Surrogate-model predictions for possibly hypothetical materials (not simulated directly):

With ML-HSE06 + SOC, we obtain for Sr2Ge2O5 (Pbam, #55) a conduction-band effective mass of 0.56 mₑ.